* SrZn2As2 (P1), (010) surface: ML-r2SCAN meta-GGA surface energy 0.66 J/m2